Estimates from a network trained on simulations for possibly hypothetical materials:

ordered Na₀.₅Li₀.₅ScTe₂ (space group P3̄m1, trigonal) / ML-r²SCAN / electronic contribution to the dielectric constant 8
Sr₂CaIn₂P₄ (space group C2/m, monoclinic) / ML-r2SCAN and r2SCAN+rVV10 / electronic contribution to the dielectric constant 9
C9H16O5S (space group P21) / ML-r²SCAN / ion-clamped dielectric constant (r²SCAN) 2.4
YWN₃ (space group R3c, rhombohedral) / ML-HSE / electronic contribution to the dielectric constant 9
Ga₂As₂HBr (space group R3m, rhombohedral) / ML-r2SCAN and r2SCAN+rVV10 / electronic contribution to the dielectric constant 7.6
Rb2SeBr4Cl2 (space group I4/mmm) / ML-r²SCAN / ion-clamped dielectric constant (r²SCAN) 4.3
BaGe(NbO₄)₂ (space group C2/m, monoclinic) / ML-r²SCAN / ion-clamped dielectric constant (r²SCAN) 3.4
MgNiFe₄O₈ (space group Pm, monoclinic) / ML-r2SCAN+U and HSE06 / electronic contribution to the dielectric constant 4.9
Rb₂U₂GaBO₁₀ (space group C2, monoclinic) / ML-HSE / electronic contribution to the dielectric constant 3.1
Ba₂Zr₃S₈ (space group C2/m, monoclinic) / ML-r²SCAN / ion-clamped dielectric constant (r²SCAN) 5.9
Sb₂Ca₆O₉ (space group P3̄, trigonal) / ML-r²SCAN / ion-clamped dielectric constant (r²SCAN) 3.8
Gd2W2SO12 (space group P212121) / ML-HSE / electronic contribution to the dielectric constant 2.8